Machine-learning estimates, not calculations

{"formula": "Hf₃AlN(001) (Cmcm)/WS₂(0001) (P6₃/mmc) stack", "xc": "surrogate r2SCAN+rVV10", "remark": "this method failed a lab check: work of separation", "W_sep [J/m2]": 1.31}
{"formula": "Nb₂AlC(0001) (P6₃/mmc)/PrPt₂(100) (Fd-3m) stack", "xc": "surrogate r2SCAN+rVV10", "W_sep [J/m2]": 3.95}